amorphous Si60Sr21Sc19 oxide by ML-HSE06 hybrid DFT (remark: a learned potential made the glass) → predicted gap with tail states 5.63 eV
glassy SiAlON (33.6 at.% Si, 2.1 at.% Al, 52.1 at.% O and 12.2 at.% N) by ML-r2SCAN meta-GGA (remark: a learned potential made the glass) → predicted gap with tail states 4.08 eV